Estimates, from a fitted model

Each compound, then its ML-estimated linear thermal expansion coefficient [ppm/K]
monoclinic V₂S₂O₉ (P2₁/c) = 13
TbNa₃B₄O₉ = 15
BaNa₀.₀₆Li₀.₉₄F₂.₈O₀.₁ = 28
PtAg₄Eu = 16
GaKS₂ = 20
PdGe₄ = 15
CdC₂O₂ = 12
CoEuO₃ = 10